Estimated by a model fitted to DFT

| crystal | method | work of separation per unit area [J/m2] |
|---|---|---|
| vanadium monoboride (010) on dititanium nitride (110) | surrogate r²SCAN+rVV10 | 5.24 |